Estimates, from a fitted model

Near room temperature, the ML-estimated band gap of Ca2NdSbO6 is 3.6 electron volts.